Surrogate-model predictions

Crystal & Functional & Remark & Work of separation [J/m²] \\
\hline
I4/mmm Ba$_4$Sb$_2$O(101)/Fm-3m Rb$_2$S(111) & estimated r2SCAN+rVV10 & - & 0.5 \\
Ce(001) deposited on Sr-terminated SrHfO$_3$(010) (orthorhombic perovskite type) & estimated r2SCAN+rVV10 & this method failed a lab check: a work of adhesion's change between two substrates & 1.28 \\
Pm-3m CsAu(110) on I-42d CuInS2(101) & estimated r2SCAN+rVV10 & - & 0.87 \\
I4/mcm Ta5Si3(211) on Fm-3m Cu(100) & estimated r2SCAN+rVV10 & - & 3.67 \\
P-3m1 AgScSe$_2$(0001)/R3m InSe(0001) & estimated r2SCAN+rVV10 & - & 0.56 \\
I4/mcm Ba$_3$TiS$_5$(001)/I4/mmm BaO$_2$(001) & estimated r2SCAN+rVV10 & - & 0.66 \\
P4/mmm Ba$_2$Nb$_5$O$_9$(001)/Pm-3m ScF$_3$(100) & estimated r2SCAN+rVV10 & this method failed a lab check: work of separation & 0.94 \\
R-3m Y2C(10-14) on P6/mmm NbAu2(10-11) & estimated r2SCAN+rVV10 & - & 2.79 \\
Cmcm HfSi2(010) on P63/mmc LiO(11-20) & estimated r2SCAN+rVV10 & this method failed a lab check: work of separation & 5.54 \\
P4$_2$/mnm CrO$_2$(110)/Pm-3m SrZrO$_3$(110) & estimated r2SCAN+rVV10 & this method failed a lab check: work of separation & 1.23 \\
Fd-3m LaRh$_2$(110)/P2$_1$/c Ba$_2$TiO$_4$(10-1) & estimated r2SCAN+rVV10 & this method failed a lab check: work of separation & 1.37 \\
MgS(100)/K2PtCl4(001) & estimated r2SCAN+rVV10 & - & 0.13 \\
P-3m1 MgBr$_2$(0001)/C2/m Ga$_4$GeO$_8$(001) & estimated r2SCAN+rVV10 & - & 0.24 \\
P6$_3$/mmc Ti$_2$GaN(0001)/R-3m Ca$_2$AsI(0001) & estimated r2SCAN+rVV10 & this method failed a lab check: work of separation & 0.89 \\
C2/m TiO(201)/Fm-3m ScS(100) & estimated r2SCAN+rVV10 & - & 1.16 \\
Ti(0001) deposited on B-terminated ScB$_2$(0001) (aluminium diboride type) & estimated r2SCAN+rVV10 & this method has passed no lab check, and failed one on pairs that react & 7.07 \\